Surrogate-model predictions for materials that may not exist (not calculations):

## rubidium lithium thallium phosphide (RbLiTlP) in No. 160
ML-r2SCAN+rVV10 results
m*$_h$,∥c: 1.2 m_e